Predictions of a model fitted to DFT for real and hypothetical materials (not calculations):

hafnium disulfide (Fd-3m), P_S center, in the growth limit that most favours this defect
functional: ML-r2SCAN with HSE06 band edges
remark: further charges may be stable
ΔEf(q = +2) with the Fermi energy at the VBM: 0.70 eV

InGaAlSb3 (Imm2), Mn_In center, in the growth limit that most favours this defect
functional: ML-r2SCAN+rVV10 with HSE06 band edges
remark: further charges may be stable
ΔEf(q = +2) with the Fermi energy at the VBM: 1.93 eV

InAlO3 (P6_3/mmc), N_O center, in the growth limit that most favours this defect
functional: ML-r2SCAN with HSE06 band edges
remark: further charges may be stable
ΔEf(q = +2) with the Fermi energy at the VBM: 1.40 eV

Mg2GeSnP4 (I-4), Ge_Sn center, in the growth limit that most favours this defect
functional: ML-r2SCAN with HSE06 band edges
remark: further charges may be stable
ΔEf(q = +2) with the Fermi energy at the VBM: 0.90 eV

NaErS2 (R-3m), N_S center, in the growth limit that most favours this defect
functional: ML-r2SCAN with HSE06 band edges
remark: further charges may be stable
ΔEf(q = +2) with the Fermi energy at the VBM: 1.24 eV

ordered Mg0.4Cd0.6Se (I-4m2), Mn_Mg center, in the growth limit that most favours this defect
functional: ML-r2SCAN+rVV10 with HSE06 band edges
remark: further charges may be stable
ΔEf(q = +2) with the Fermi energy at the VBM: 0.18 eV

Mg2SnSiAs4 (I-4), V_As center, in the growth limit that most favours this defect
functional: ML-r2SCAN+rVV10 with HSE06 band edges
remark: further charges may be stable
ΔEf(q = +2) with the Fermi energy at the VBM: 1.78 eV

CaSnN2 (Fd-3m), interstitial Ca, in the growth that favours it most
functional: ML-r2SCAN+rVV10 with HSE06 band edges
remark: further charges may be stable
ΔEf(q = +2) with the Fermi energy at the VBM: 2.28 eV

ZnCl2 (P42/mnm), interstitial Zn, in the growth that favours it most
functional: ML-r2SCAN with HSE06 band edges
remark: further charges may be stable
ΔEf(q = +2) with the Fermi energy at the VBM: -4.01 eV

calcium molybdate (P2_1/c), V_O center, in the growth limit that most favours this defect
functional: ML-r2SCAN with HSE06 band edges
remark: further charges may be stable
ΔEf(q = +2) with the Fermi energy at the VBM: -5.63 eV

Zn2HfO4 (P4_122), Hf_i center, in the growth limit that most favours this defect
functional: ML-r2SCAN with HSE06 band edges
remark: further charges may be stable
ΔEf(q = +2) with the Fermi energy at the VBM: -1.88 eV

ordered Ga0.5In0.5N (R3m), N_i center, in the growth limit that most favours this defect
functional: ML-r2SCAN with HSE06 band edges
remark: further charges may be stable
ΔEf(q = +2) with the Fermi energy at the VBM: 2.60 eV

defect chalcopyrite zinc indium telluride, In_i center, in the growth limit that most favours this defect
functional: ML-r2SCAN+rVV10 with HSE06 band edges
remark: further charges may be stable
ΔEf(q = +2) with the Fermi energy at the VBM: 0.30 eV

Zn2InAgSn3Se6S4 (P-1), V_Zn center, in the growth limit that most favours this defect
functional: ML-r2SCAN+rVV10 with HSE06 band edges
remark: further charges may be stable
ΔEf(q = +2) with the Fermi energy at the VBM: 1.11 eV

CuMg2AlS4 (I-42m), S vacancy, in the growth that favours it most
functional: ML-r2SCAN with HSE06 band edges
remark: further charges may be stable
ΔEf(q = +2) with the Fermi energy at the VBM: 0.58 eV

BiCuSe2 (R-3m), interstitial Se, in the growth that favours it most
functional: ML-r2SCAN+rVV10 with HSE06 band edges
remark: further charges may be stable
ΔEf(q = +2) with the Fermi energy at the VBM: 1.00 eV